Predictions of a model fitted to DFT for real and hypothetical materials:

When trigonal VCl2 (#164) is calculated with ML-r2SCAN+U+rVV10 (remark: without LO-TO splitting), the top zone-centre optical mode is 307 cm⁻¹.
When monoclinic MgSn(PO4)2 (#12) is calculated with ML-r²SCAN (remark: without LO-TO splitting), the top zone-centre optical mode is 1214 cm⁻¹.
We ran ML-r2SCAN+rVV10 on tetragonal C4H6CuN3 (#122) (remark: without LO-TO splitting) and found that its top zone-centre optical mode is 3178 cm⁻¹.
When 6H-Ba3NdRu2O9 is calculated with ML-HSE (remark: without LO-TO splitting), the top zone-centre optical mode is 813 cm⁻¹.
When orthorhombic K5MnFe2S6 (#21) is calculated with ML-r2SCAN+rVV10 (remark: without LO-TO splitting), the top zone-centre optical mode is 373 cm⁻¹.
When monoclinic Sr5MnO6 (#12) is calculated with ML-r2SCAN+U (remark: without LO-TO splitting), the top zone-centre optical mode is 452 cm⁻¹.
We ran ML-r2SCAN+U on tetragonal SrHf7RuO19 (#136) (remark: without LO-TO splitting) and found that its top zone-centre optical mode is 844 cm⁻¹.
When monoclinic ZrTi2O6 (#12) is calculated with ML-HSE (remark: without LO-TO splitting), the top zone-centre optical mode is 830 cm⁻¹.